Rough figures, taken from calculations and perturbed at random.

For the In–vacancy pair moving on the Al sublattice in aluminum (Fm-3m, #225, fcc), the diffusion activation energy Q expected from approximate r²SCAN is about 1.2 eV.
What does approximate r²SCAN give for the diffusion activation energy Q of the Sn–vacancy pair moving on the Au sublattice in gold (Fm-3m, #225, fcc)? 1.03 eV.
We consider the Pd–vacancy pair moving on the Ti sublattice in titanium (P63/mmc, #194, hcp), for which the approximate r²SCAN diffusion activation energy Q is about 3.2 eV.
For the diffusion activation energy Q for the Nb–vacancy pair moving on the Co sublattice in cobalt (P63/mmc, #194, hcp), the approximate r²SCAN value is about 2.50 eV.
In the case of the Re–vacancy pair moving on the W sublattice in tungsten (Im-3m, #229, bcc) (remark: The final single points moved r2SCAN's barrier by +0.27 eV, so it depends on the k-points, or on which electronic state a run finds), the diffusion activation energy Q from approximate r²SCAN is 5.6 eV.
Approximate r²SCAN puts the diffusion activation energy Q for the Cu–vacancy pair moving on the Mo sublattice in molybdenum (Im-3m, #229, bcc) at about 4.7 eV.
The diffusion activation energy Q for the Nb–vacancy pair moving on the Cu sublattice in copper (Fm-3m, #225, fcc), according to approximate r²SCAN, is about 1.94 eV.
In approximate r²SCAN, the diffusion activation energy Q associated with the vanadium–vacancy pair moving on the Al sublattice in aluminum (Fm-3m, #225, fcc) is 2.28 eV.
Within the approximate r²SCAN approximation, the diffusion activation energy Q for the Ru–vacancy pair moving on the Rh sublattice in metallic rhodium (Fm-3m, #225, fcc) takes the value about 3.44 eV.
